Output of a DFT surrogate for real and hypothetical materials (not first-principles results):

CrGaGe in P63/mmc, #194, neutral v_Ge center, Ge-rich limit
functional: ML-r2SCAN
ΔEf: 0.61 eV

YHf4Fe3Co3 in P4/nmm, neutral Co vacancy, Co-rich
functional: ML-r2SCAN
ΔEf: 1.30 eV

Ag2AlLa6 in Immm, #71, neutral v_Ag center, Ag-rich limit
functional: ML-r2SCAN
ΔEf: 0.89 eV

Po3ZrO8 in P1, neutral O vacancy, O-rich
functional: ML-r2SCAN
ΔEf: 2.74 eV